Within ML-r2SCAN, La₂O(SO₄)₂ (No. 2) is found to have a splitting of the top two valence bands of 0.008 eV.